Rough figures, taken from calculations and perturbed at random.

Estimated migration energy barrier along the [1 0 0] direction for Pt migration by the interstitial mechanism in HfZrO4 (Pc, ordered ferroelectric, charge 0) (approximate r2SCAN): 0.53 eV.
The approximate r2SCAN data give the migration energy for two-dimensional diffusion in the (0 0 1) plane for diffusion of oxygen-site nitrogen via oxygen vacancies in tetragonal stannous oxide (1- charge state) (remark: In r2SCAN, at the highest saddle, a mostly filled level lies 0.15 eV above the host's conduction edge, so with that method's gap the defect may not hold this charge there) as about 1.4 eV.
The table lists the approximate r2SCAN E_m (3D) for interstitial silver diffusion in rhombohedral lithium tantalate (1+ charge state) as about 2.0 eV.
The E_m (3D) for interstitial zirconium diffusion in diamond-cubic carbon (neutral charge state) (remark: r2SCAN's barrier changed by +0.37 eV from the smaller supercell to the larger, so it may not be converged in the cell's size), according to approximate HSE06, is 3.04 eV.
Here the migration energy for two-dimensional diffusion in the (0 0 1) plane for interstitial magnesium diffusion in hexagonal boron nitride (2+ charge state) is given by approximate HSE06 as about 0.6 eV.
Checked the approximate HSE06 E_m (3D) for interstitial aluminum diffusion in zinc telluride (1+ charge state) and got about 0.7 eV.
Entry for interstitial tin diffusion in hexagonal lanthanum(III) oxide (neutral charge state): approximate r2SCAN migration energy for two-dimensional diffusion in the (0 0 1) plane = 0.36 eV.
With approximate r2SCAN, the E_m (3D) for Mg migration by the vacancy mechanism in Au (Fm-3m, fcc, on Au's site, paired with a vacancy of Au) is about 0.90 eV.
This section concerns interstitial silicon diffusion in bixbyite yttrium(III) oxide (neutral charge state), whose E_m (3D) in approximate HSE06 is 1.59 eV.
The table lists the approximate HSE06 migration energy for two-dimensional diffusion in the (0 0 1) plane for interstitial iron diffusion in hexagonal boron nitride (1+ charge state, unpaired electrons: 3) as about 0.02 eV.
Result for interstitial cobalt diffusion in ordered zinc-blende SiGe (1+ charge state, unpaired electrons: 2), approximate HSE06 level, E_m (3D): about 0.5 eV.
Going by approximate HSE06, the E_m (3D) for diffusion of arsenic-site nitrogen via arsenic vacancies in aluminum arsenide (1+ charge state) should be about 3.08 eV.
For diffusion of silicon-site phosphorus via silicon vacancies in orthorhombic nickel monosilicide, the approximate r2SCAN E_m (along [0 1 0] and possibly other directions) is about 1.82 eV.
The short answer is that the approximate r2SCAN migration energy barrier along the [1 1 0] direction for F migration by the interstitial mechanism in SnO2 (P42/mnm, rutile, charge +1) is 1.38 eV.
For reference, the approximate HSE06 migration energy for two-dimensional diffusion in the (0 0 1) plane for Cu migration by the interstitial mechanism in GaN (P63mc, wurtzite, charge +1) is 0.65 eV.
